formula, space group, case, theory, remark, formation energy with Fermi level in mid gap [eV]
Co₆B₂TeSeO₁₈, Fddd, "Te antisite on the Co site (Te(Co)), at the chemical potential limit most favorable to the defect", ML-r2SCAN with HSE06 band edges, further charges may be stable, 2.70
Mg3V2O8, R-3m, "Sm on Mg's site, in the growth that favours it most", ML-r2SCAN with HSE06 band edges, further charges may be stable, 0.92